Output of a DFT surrogate for real and hypothetical materials (not simulated directly):

tetragonal AgNaKAs [I$\bar{4}$c2], 300 K / ML-r2SCAN+rVV10 / isotope-pure lattice thermal conductivity (LTC) 1.27 W/(m K)
NaMgSiO3(OH) [P212121], at 300 K / ML-DFT-r2SCAN / isotope-pure lattice thermal conductivity (LTC) 2.89 W/(m K)
LiBa2AgB2Se6 [P21/c], temperature: 300 / ML-DFT-r2SCAN / Tr(κ$_{L}$)/3 of the isotopically pure material at room temperature (BTE, r2SCAN functional) 0.37 W/(m K)
monoclinic ZnCu$_{2}$GeO$_{4}$ [P2/m], temperature: 300 / ML-DFT-r2SCAN / Tr(κ$_{L}$)/3 of the isotopically pure material at room temperature (BTE, r2SCAN functional) 15.6 W/(m K)